Surrogate-model predictions

- GaN, manganese–sodium complex (Mn_Ga–Na_i): estimated hybrid DFT (HSE06) (remark: shallow levels aren't counted) transition level above valence band (+1/0) 1.14 eV
- SiC [F-43m, No. 216], silicon-vacancy-assisted migration of silicon-site gold, 3C, charge state -1: ML-estimated DFT (r2SCAN) migration barrier 4.3 eV
- baddeleyite-type HfO2, rhenium–sodium complex (Re_Hf–Na_i): ML-hybrid DFT (HSE06) binding energy (positive if they attract) (Re_Hf(+1) + Na_i(+1) → Re_Hf–Na_i(+2)) -0.07 eV